These calculated values have been blurred a little, so none is exact

Within approximate HSE06, C on Si's site next to interstitial C in 4H-SiC is found to have a binding energy (positive if they attract) (C_Si(0) + C_i(-1) → C_Si–C_i(-1)) of 3.43 eV. Within approximate HSE06, the 1NN complex of a single Sr atom replacing Hf with a single Ta atom replacing Hf in HfO2 [Pca21] is found to have a binding energy of the neutral pair of 3.65 eV.